Rough figures, taken from calculations and perturbed at random

Task: estimate the approximate hybrid DFT (HSE06) result for the Al(Si)-Pt(Si) complex in Si-I.
Answer: trap level Et − Ev (0/-) 0.29 eV

Task: estimate the approximate hybrid DFT (HSE06) result for C on O's site next to Sr on Hf's site in HfO2 [Pca21].
Answer: trap level Et − Ev (-/2-) 3.92 eV

Q: What does approximate hybrid DFT (HSE06) give for the Ca(Al)-Ga(Al) complex in alpha-Al2O3 [#167]?
A: The Eb (positive = bound) for neutral pair from neutral constituents is 0.34 eV.

Q: What does approximate hybrid DFT (HSE06) give for the As(N)-B(Ga) complex in hexagonal GaN (remark: As_N–B_Ga(+4) may not be converged)?
A: The Eb (positive = bound) for (As(N)-B(Ga))^4+ formed from As(N)^+ + B(Ga)^+ + 2 h⁺ is 2.12 eV.